cubic Eu₃Se₂₀Sr₂Zn₁₅ (P-43m), Se-on-Zn antisite, in the growth limit that most favours this defect / ML-r²SCAN+rVV10 with HSE06 band edges (remark: further charges may be stable) / ΔH_f (E_F = E_VBM + E_g/2): 1.51 eV